Learned estimates of DFT results (not simulated directly).

formula, symmetry, case, functional, remark, ionisation energy [eV]
Ca2FeO6W, P2_1/c, "(10-1) slab, from the bulk band edges", ML-HSE06, -, 5.15
WN2, P-6m2, "(0001) surface, from the bulk band edges", ML-HSE06, -, 7.53
MgTe, Pmmn, "(001) surface, from the bulk band edges", ML-r2SCAN+rVV10, -, 6.08
CaP2Zn2, P-3m1, "(10-11) slab, from the bulk band edges", ML-r2SCAN, -, 3.93
magnesium germanium nitride (MgGeN2), I-42d, "(101) slab, from the bulk band edges", ML-r2SCAN, -, 5.12
zirconium nitride chloride (ZrNCl), R-3m, "(0001) slab, from the bulk band edges", ML-r2SCAN+rVV10, -, 6.81
Sm2CuGe4O12, P4/mmm, "(001) surface, from the bulk band edges", ML-HSE06, 4f levels left out, 7.68
LuO3Y, P6_3cm, "(10-10) slab, from the bulk band edges", ML-HSE06, -, 5.68
tellurium dioxide (TeO2), P2_1, "(20-1) slab, from the bulk band edges", ML-HSE06, -, 6.82
barium zincate (BaZnO2), Pnma, "(101) slab, from the bulk band edges", ML-HSE06, -, 4.72
O12SeY6, R-3, "(0001) slab, from the bulk band edges", ML-HSE06, -, 7.11
Al6O17PdS2Th2, R-3c, "(02-21) slab, from the bulk band edges", ML-HSE06, -, 6.93
Ag4O5U, I4/m, "(001) slab, from the bulk band edges", ML-r2SCAN, -, 5.22
Ba2CuI2O8, C2/m, "(001) slab, from the bulk band edges", ML-HSE06, -, 6.22
CdCu2Se4Si, I-42m, "(001) slab, from the bulk band edges", ML-HSE06, -, 5.32
Ag3Te4V, P-43m, "(100) slab, from the bulk band edges", ML-r2SCAN+rVV10, -, 4.28
radium azide (Ra(N3)2), Fddd, "(111) slab, from the bulk band edges", ML-r2SCAN, -, 6.16
AgBi2F12, P-1, "(111) surface, from the bulk band edges", ML-r2SCAN, -, 9.70
Ce2O3, Pnma, "(100) surface, from the bulk band edges", ML-r2SCAN+U, -, 3.10
Bi15O64ScV16, I-4m2, "(100) slab, from the bulk band edges", ML-HSE06, -, 8.06
AsS3SnTl, Cmce, "(110) slab, from the bulk band edges", ML-r2SCAN+rVV10, -, 5.13
Ge3Ni2O8, C2/m, "(110) slab, from the bulk band edges", ML-HSE06, -, 8.34
K2SeTe2Ti, P-1, "(11-1) slab, from the bulk band edges", ML-HSE06, -, 4.83
Tl2Cu(SiO4)2·6H2O, P2_1/c, "(010) slab, from the bulk band edges", ML-HSE06, -, 7.43
BeSe2Zn, P-4m2, "(001) slab, from the bulk band edges", ML-r2SCAN, -, 5.44
C8H24F6N7NiP, P-1, "(010) slab, from the bulk band edges", ML-r2SCAN+rVV10, -, 4.31
Cl8KRb3Sn2, I4/mmm, "(105) slab, from the bulk band edges", ML-r2SCAN+rVV10, -, 4.28
Ba3CoNb2O9, P63/mmc, "(10-10) surface, from the bulk band edges", ML-r2SCAN+U, -, 4.22
Li2O16Si5Zn5, P1, "(1-10) slab, from the bulk band edges", ML-r2SCAN+U, -, 7.49
MgMo3S4, P-1, "(100) slab, from the bulk band edges", ML-r2SCAN, -, 4.75
Al2GeSe, I-42d, "(100) slab, from the bulk band edges", ML-HSE06, -, 5.55
Cr3B7O13Cl, F-43c, "(331) surface, from the bulk band edges", ML-HSE06, -, 6.77